Calculated results with some random noise added

formula & system & theory & remark & result \\
\hline
monoclinic HfO2 & Ca at a site normally held by Hf as a nearest neighbour of substitutional Ti on the Hf site & approximate HSE06 & - & complex binding energy, Ca_Hf(-2) + Ti_Hf(0) → Ca_Hf–Ti_Hf(-2) 0.75 eV \\
4H-SiC & complex of F at a C site and a F_i interstitial & approximate HSE06 & - & pair binding energy at total charge +2 5.16 eV \\
β-Ga2O3 & 1NN complex of a vacant Ga site with In on the Ga sublattice & approximate HSE06 & In_Ga–v_Ga(+1) can rearrange into a lower defect; In_Ga–v_Ga can rearrange into a lower defect; the host may rearrange around In_Ga–v_Ga(+1); v_Ga(+2) can rearrange into a lower defect; the host may rearrange around v_Ga(+2); v_Ga can rearrange into a lower defect & binding energy with the Fermi level at the host's own trapped hole's level -1.13 eV \\